Machine-learning estimates, not calculations

| Formula | Method | Remark | Work of separation W_sep [J m⁻²] |
|---|---|---|---|
| P4/nmm Ta2Se(001) on Pnma Pt2Ge3(001) | ML-estimated r²SCAN+rVV10 | - | 0.81 |
| cubic SrTl(100)/CaCu5-type YCo5(10-10) junction | ML-estimated r²SCAN+rVV10 | - | 2.72 |
| orthorhombic Nb3B4(001)/orthorhombic MgB4(101) junction | ML-estimated r²SCAN+rVV10 | this method failed a lab check: work of separation | 3.07 |
| Fm-3m Na2S(110) on F-43m GaP(110) | ML-estimated r²SCAN+rVV10 | - | 0.6 |
| hexagonal WC(11-20)/cubic CoAl(110) junction | ML-estimated r²SCAN+rVV10 | - | 4.19 |
| tetragonal HfSiS(001)/hexagonal NbSi2(10-11) junction | ML-estimated r²SCAN+rVV10 | - | 1.15 |
| cubic TlBr(100)/cubic AlP(100) junction | ML-estimated r²SCAN+rVV10 | - | 0.7 |
| Sb(0001)/NbB(111) (CrB type) | ML-estimated r²SCAN+rVV10 | this method has passed no lab check, and failed one on pairs that react | 1.48 |
| R32 Ni3Se2(10-11) on I-43d Y2C3(110) | ML-estimated r²SCAN+rVV10 | - | 1.95 |
| F-43m BeTe(110) on I-42d CuGaSe2(103) | ML-estimated r²SCAN+rVV10 | - | 0.41 |
| hexagonal Nb3Se4(10-10)/rhombohedral Y2C(10-14) junction | ML-estimated r²SCAN+rVV10 | - | 1.43 |
| kagome CoSn(10-10)/loellingite FeAs2(010) junction | ML-estimated r²SCAN+rVV10 | this method failed a lab check: work of separation | 2.62 |
| tetragonal TiAl(110)/hexagonal ZnS(10-10) [4H polytype] junction | ML-estimated r²SCAN+rVV10 | this method failed a lab check: work of separation | 1.43 |
| Fm-3m K2O(111) on Fm-3m Na2O(110) | ML-estimated r²SCAN+rVV10 | - | 0.54 |
| cubic Mg3NF3(100)/rhombohedral NaInSe2(10-14) junction | ML-estimated r²SCAN+rVV10 | - | 0.81 |
| Pnma Cr3C2(101) on I-42d ZnSiAs2(101) | ML-estimated r²SCAN+rVV10 | this method failed a lab check: work of separation | 2.13 |
| cubic LaRu2(110)/γ-Sr2GeSe4(100) junction | ML-estimated r²SCAN+rVV10 | this method failed a lab check: work of separation | 1.79 |
| P63/mmc Os(10-10) on P63/mmc Zn(0001) | ML-estimated r²SCAN+rVV10 | - | 3.84 |
| Fm-3m Pd(110) on I4/mcm Ir3Si(110) | ML-estimated r²SCAN+rVV10 | - | 4.44 |
| Pm-3m FeCo(110) on R-3c InBO3(10-14) | ML-estimated r²SCAN+rVV10 | this method failed a lab check: work of separation | 1.54 |
| Hf(0001)/Sr-terminated SrMoO3(001) (cubic perovskite type) | ML-estimated r²SCAN+rVV10 | this method has passed no lab check, and failed one on pairs that react | 1.77 |
| tetragonal W5Si3(110)/cubic Rb2Se(110) junction | ML-estimated r²SCAN+rVV10 | this method failed a lab check: work of separation | 1.01 |
| trigonal MgAl2C2(0001)/trigonal BaZnO2(0001) junction | ML-estimated r²SCAN+rVV10 | - | 1.24 |
| hexagonal Ta2GaC(0001)/orthorhombic FeAl6(001) junction | ML-estimated r²SCAN+rVV10 | - | 4.15 |